Machine-learning estimates, not calculations

Q: What does estimated HSE06 give for a fluorine atom at an interstitial site next to interstitial nitrogen in 4H-SiC?
A: The equilibrium binding energy at the valence band's top is 1.58 eV.

Task: estimate the ML-predicted HSE06 result for the 1NN complex of the O-on-N substitution with a single Cu interstitial in wurtzite GaN.
Answer: binding energy evaluated at the valence band's top -1.12 eV

Task: estimate the surrogate HSE06 result for Ca on Sn's site next to interstitial Na in rutile SnO2.
Answer: energy released by the reaction Ca_Sn(0) + Na_i(+1) → Ca_Sn–Na_i(+1) 0.51 eV

Q: What does ML-r2SCAN give for Sb(i)(0) in α-Al2O3?
A: The kinetic barrier to long-range diffusion is 1.6 eV.

Task: estimate the ML-predicted HSE06 result for Cl on Si's site next to interstitial F in silicon.
Answer: equilibrium binding energy at mid-gap 2.04 eV

Task: estimate the estimated HSE06 result for a Re_Zr substitution beside Ge replacing a Zr atom in monoclinic ZrO2 in P21/c (remark: shallow levels aren't counted).
Answer: -3/-4 thermodynamic level below the CBM 0.02 eV

Task: estimate the estimated HSE06 result for the Cu_Zr-Ta_Hf pair in Hf0.5Zr0.5O2 in hafnia's polar orthorhombic form, with Hf and Zr in alternate (001) planes.
Answer: binding energy (positive if they attract) (Cu_Zr(0) + Ta_Hf(+1) → Cu_Zr–Ta_Hf(+1)) 0.31 eV

Task: estimate the ML-predicted HSE06 result for P on the Si site beside Ge replacing a Si atom in zircon-type HfSiO4.
Answer: binding energy, neutral complex from neutral partners 0.41 eV